Estimated by a model fitted to DFT

compound  theory  remark  ideal work of separation [J/m2]
Pnma TiB(210) on P42/mnm MoO2(100)  ML-r²SCAN+rVV10  -  3.19
body-centered tetragonal In (001) on Pu2C3-type Y2C3 (110)  ML-r²SCAN+rVV10  -  1.82
α-SrTa2O6 (100) on cubic Li3Sb (110)  ML-r²SCAN+rVV10  -  0.93
cubic TiN (100) on β-Mg2V2O7 (010)  ML-r²SCAN+rVV10  this method failed a lab check: work of separation  1.29